Properties predicted by machine learning for real and hypothetical materials (not simulated directly)

ML-r²SCAN+rVV10 with HSE06 band edges run on Pca21 ZrO2 (100) covered by Fm-3m Na2S (111) finished: valence band offset of the film with respect to the substrate = 2.20 eV
ML-r²SCAN+rVV10 run on glassy TeO2-Bi2O3-HfO2-ZrO2 (18.3 mol% Bi2O3, 8.3 mol% HfO2 and 7.1 mol% ZrO2, balance TeO2) (remark: a learned potential made the glass) finished: Young's modulus = 47.0 GPa